Estimates, from a fitted model

Columns: ML-estimated formation enthalpy [eV/atom]; ML-estimated Young modulus [GPa]
NbAl0.43Cu1.57 -0.20 220
Fe0.1Ir0.9O2 -0.93 230
CaCdF4 -3.32 90
BrC2O -0.13 12
Ni4Si -0.37 220
Er2Pt2Sn -1.13 120
Cl6Cs2NaPr (Fm-3m) -2.49 26
DyISe -1.90 35
Ru3Ti -0.29 290
Bi3GaNiO7 -1.42 110
F6S2Zn -1.87 31
CeTi6 -0.02 100
NdO3Yb -3.75 190
Mg0.9Co0.1Ta2O6 (P42/mnm) -3.08 250
CRu2 (I4/mcm) 0.16 330
Li7O6Ta -2.46 160
FeO9Pr5 -3.38 150
CsF7Sc2 (Cmmm) -4.04 90
FeMg2 0.03 80
Mo2O3 -1.90 230
Nb0.388Hf0.582Sb2 -0.48 140
Al0.03Ni0.97O -1.31 230
CoSbO3 -1.47 160
H3MgPSe5 (P-1) -0.39 21